Properties predicted by machine learning:

NaLuP2S6 in P-1, H_i defect, growth conditions giving the lowest defect formation energy; ML-r²SCAN with HSE06 band edges (remark: further charges may be stable); energy of defect formation with the Fermi level at the gap centre: 1.5 eV
LiCaAs in P-6m2, S_As defect, growth conditions giving the lowest defect formation energy; ML-r²SCAN+rVV10 with HSE06 band edges (remark: further charges may be stable); energy of defect formation with the Fermi level at the gap centre: 0.3 eV
SrAl2O4 in Cmcm, Ga_Al defect, growth conditions giving the lowest defect formation energy; ML-r²SCAN with HSE06 band edges (remark: further charges may be stable); energy of defect formation with the Fermi level at the gap centre: 0.2 eV
Ga2SbAs in I-42d, Te on As's site, in the growth that favours it most; ML-r²SCAN+rVV10 with HSE06 band edges (remark: further charges may be stable); energy of defect formation with the Fermi level at the gap centre: 0.5 eV
ordered Hg0.75Cd0.25S in I-42m, Mn_Cd defect, growth conditions giving the lowest defect formation energy; ML-r²SCAN+rVV10 with HSE06 band edges (remark: further charges may be stable); energy of defect formation with the Fermi level at the gap centre: -0.1 eV
Sr4Sn4O11 in P1, H_i defect; an ML model of the study of a defect (r²SCAN, against HSE06's band edges) (remark: further charges may be stable); defect formation energy for a midgap Fermi level, minimized over the allowed atomic chemical potentials: 0.8 eV
Sr2Al2O5 in Ima2, Si_Al defect; an ML model of the study of a defect (r²SCAN, against HSE06's band edges) (remark: further charges may be stable); defect formation energy for a midgap Fermi level, minimized over the allowed atomic chemical potentials: 0.0 eV
Si3N4 in P31c, P on Si's site; an ML model of the study of a defect (r²SCAN, against HSE06's band edges) (remark: further charges may be stable); defect formation energy for a midgap Fermi level, minimized over the allowed atomic chemical potentials: 1.4 eV
Li2MgSi in P-43m, Fe on Mg's site, in the growth that favours it most; ML-r²SCAN with HSE06 band edges (remark: further charges may be stable); energy of defect formation with the Fermi level at the gap centre: 1.0 eV
HgBeSe2 in Pna21, F_Se defect, growth conditions giving the lowest defect formation energy; ML-r²SCAN with HSE06 band edges (remark: further charges may be stable); energy of defect formation with the Fermi level at the gap centre: 1.5 eV
KAs4O6(N3) in P6/mmm, Ca_K defect, growth conditions giving the lowest defect formation energy; ML-r²SCAN with HSE06 band edges (remark: further charges may be stable); energy of defect formation with the Fermi level at the gap centre: 1.6 eV
ScAlN2 in Pmc21, Sc on Al's site, in the growth that favours it most; ML-r²SCAN with HSE06 band edges (remark: further charges may be stable); energy of defect formation with the Fermi level at the gap centre: 0.4 eV
HfGeS3 in Pnma, Hf_i defect, growth conditions giving the lowest defect formation energy; ML-r²SCAN+rVV10 with HSE06 band edges (remark: further charges may be stable); energy of defect formation with the Fermi level at the gap centre: 2.1 eV
GeP in C2/m, C_P defect, growth conditions giving the lowest defect formation energy; ML-r²SCAN+rVV10 with HSE06 band edges (remark: further charges may be stable); energy of defect formation with the Fermi level at the gap centre: 2.2 eV
Sb14Mo5O36 in C2, H_i defect; an ML model of the study of a defect (r²SCAN, against HSE06's band edges) (remark: further charges may be stable); defect formation energy for a midgap Fermi level, minimized over the allowed atomic chemical potentials: 0.3 eV
Ca3Ge2O7 in Fmm2, B_O defect, growth conditions giving the lowest defect formation energy; ML-r²SCAN with HSE06 band edges (remark: further charges may be stable); energy of defect formation with the Fermi level at the gap centre: 3.9 eV
CaSc2S4 in Pnma, Zr_Sc defect, growth conditions giving the lowest defect formation energy; ML-r²SCAN with HSE06 band edges (remark: further charges may be stable); energy of defect formation with the Fermi level at the gap centre: -0.5 eV
Cd3BeTe4 in I-42m, H_i defect, growth conditions giving the lowest defect formation energy; ML-r²SCAN+rVV10 with HSE06 band edges (remark: further charges may be stable); energy of defect formation with the Fermi level at the gap centre: 2.0 eV
Ba(N3)2 in P21/m, H_i defect, growth conditions giving the lowest defect formation energy; ML-r²SCAN with HSE06 band edges (remark: further charges may be stable); energy of defect formation with the Fermi level at the gap centre: 1.6 eV
MgGa2TiO6 in P-1, interstitial H; an ML model of the study of a defect (r²SCAN, against HSE06's band edges, with one trapped carrier's self-interaction removed) (remark: further charges may be stable); defect formation energy for a midgap Fermi level, minimized over the allowed atomic chemical potentials: 0.0 eV
CuGa2AsSe2 in I-4m2, Mg_Cu defect, growth conditions giving the lowest defect formation energy; ML-r²SCAN with HSE06 band edges (remark: further charges may be stable); energy of defect formation with the Fermi level at the gap centre: 0.3 eV
HfNiSn in F-43m, Al_Sn defect, growth conditions giving the lowest defect formation energy; ML-r²SCAN with HSE06 band edges (remark: further charges may be stable); energy of defect formation with the Fermi level at the gap centre: 0.5 eV
ordered In0.25Al0.75N in Pm, N_i defect, growth conditions giving the lowest defect formation energy; ML-r²SCAN with HSE06 band edges (remark: further charges may be stable); energy of defect formation with the Fermi level at the gap centre: 4.7 eV
Cs2SrP4S12 in I-4, Sr_Cs defect, growth conditions giving the lowest defect formation energy; ML-r²SCAN with HSE06 band edges (remark: further charges may be stable); energy of defect formation with the Fermi level at the gap centre: 1.2 eV